Source of all values: a machine-learned model estimating the named method's output, not calculations or measurements. Some random noise has been added.

Modelling one vanadium atom in an interstitial position at the buried interface of Hf4CuSi4-covered Si (001) (remark: an idealized interface) with surrogate DFT-r2SCAN, one finds that the segregation energy per atom (most stable interface position minus a position inside the semiconductor) is -2.3 eV.
Our surrogate DFT-HSE06 estimate of the binding energy for neutral defects (positive means attraction) for the (Cl_i–Be_Al) defect complex in alpha-Al2O3 is 4.2 eV.
Note on the W interstitial adjacent to the Zn interstitial in diamond-cubic Ge: pairing energy (neutral pair from neutral constituents, energy cost of separating the pair) with surrogate DFT-HSE06 is 0.9 eV.
Next is the Sc_Si–Li_i center in zinc-blende SiGe (F-43m, ordered arrangement of the alloy atoms), where surrogate DFT-HSE06 puts the E_b (positive if bound) for neutral pair from neutral constituents at 1.50 eV.
For the dopant segregation energy (best interface site relative to the semiconductor interior, negative if the interface is preferred) of a substitutional Zn atom at the boundary between Si (111) and a film of Ni2B (relaxed from COD 1511265) (remark: an idealized interface), surrogate DFT-r2SCAN yields -1.4 eV.
Density functional theory with surrogate DFT-HSE06 puts the binding energy (positive if they attract) (between neutral defects) for a pair made of a C interstitial defect and substitutional Ag on the Ce site in ceria (CeO2) at 3.02 eV.
